Summary
ZrSe1.8S0.2
ML-estimated ionization energy: 6.21 electron-volts